## Nb3PtIr2 (Cmmm)
ML-r²SCAN results
largest principal plasma frequency: 7.0 eV

## Cr3Se4 (#176)
ML-r²SCAN results
largest principal plasma frequency: 1.7 eV

## MoFe5Rh6 (Immm)
ML-r²SCAN results
largest principal plasma frequency: 3.8 eV

## Fe4GaGe (#189)
ML-r²SCAN results
largest principal plasma frequency: 4.7 eV

## Cr2V3W6 (#12)
ML-r²SCAN results
largest principal plasma frequency: 5.2 eV

## LaY3Sc4Si4 (P4mm)
ML-r²SCAN results
largest principal plasma frequency: 2.0 eV

## Sr2RhSSn4 (Amm2)
ML-r²SCAN results
largest principal plasma frequency: 4.3 eV

## Ir9V2Y (#123)
ML-r²SCAN results
largest principal plasma frequency: 4.9 eV

## CoTi3 (P-6m2)
ML-r²SCAN results
largest principal plasma frequency: 3.5 eV

## InMg5Sn6 (#71)
ML-r²SCAN results
largest principal plasma frequency: 8.5 eV

## InNi2Zr2 (#136)
ML-r²SCAN results
largest principal plasma frequency: 4.3 eV

## AlLa2Ru5Zr2 (#127)
ML-r²SCAN results
largest principal plasma frequency: 4.2 eV

## AuGa4Pd (#123)
ML-r²SCAN results
largest principal plasma frequency: 7.9 eV

## LaNi10Si11Ta3 (#160)
ML-r²SCAN results
largest principal plasma frequency: 2.9 eV

## Mg12V10SiO (Pmmm)
ML-r²SCAN results
largest principal plasma frequency: 2.3 eV

## Ag5Li4V2 (#12)
ML-r²SCAN results
largest principal plasma frequency: 3.5 eV